rhombohedral PuIn<sub>6</sub>O<sub>8</sub> [R-3, no. 148]; ML-HSE06 hybrid DFT; predicted band-gap energy 1.74 eV
cubic SmW<sub>2</sub>Sc [Fm-3m, no. 225]; ML-r2SCAN meta-GGA; bulk elastic modulus 113 GPa
rhombohedral CaMg<sub>11</sub>Pt [R3, no. 146]; ML-r2SCAN meta-GGA; ħω_p 4.33 eV
Ru (0001) in contact with W<sub>2</sub>B (101); ML-r2SCAN+rVV10 (remark: this method failed a lab check); interface separation energy 5.51 J m⁻²